Estimated by a model fitted to DFT

[ML-estimated HSE06] zinc-blende SiGe, Y on the Si site beside C at a Ge site, an ordered alloy (remark: shallow levels aren't counted): transition level below conduction band (+1/0) = 1.08 eV
[estimated HSE06] 4H-SiC, S on C's site next to interstitial Na: binding energy of the complex formed via S_C(+1) + Na_i(+1) → S_C–Na_i(+2) = -0.25 eV
[ML-estimated HSE06] β-Si3N4 in P63/m, 1NN complex of a single Al atom replacing Si with one K atom in an interstitial position (remark: shallow levels aren't counted): transition level above valence band (+1/0) = 0.11 eV
[surrogate HSE06] β-Ga2O3 in C2/m, V_Ga-Li_i complex (remark: shallow levels aren't counted): transition level above valence band (+1/0) = 1.19 eV
[ML-predicted HSE06] monoclinic HfO2, interstitial Li paired with an extra Na atom between lattice sites at nearest-neighbour distance (remark: shallow levels aren't counted): E(+2/0) − E_VBM = 5.06 eV
[ML-estimated HSE06] wurtzite ZnO, single Y atom replacing Zn next to Zr substituting for Zn (remark: shallow levels aren't counted): thermodynamic charge transition level (+3/+2) from the valence band = 2.22 eV
[estimated HSE06] cubic CaF2, P_Ca substitutional defect immediately neighbouring substitutional Cu on the Ca site: association energy for Cu_Ca(-1) + P_Ca(-3) → Cu_Ca–P_Ca(-4) = 0.1 eV
[surrogate r2SCAN] ZnSe, In(i) in the +1 charge state, zinc-blende: migration enthalpy = 0.94 eV